Estimates for ideal, clean interfaces

When a film of Au(111) on HfSi2(111) is calculated with surrogate r²SCAN+rVV10 (remark: this method has passed no lab check, and failed one on pairs that react), the separation work is 2.3 J/m^2.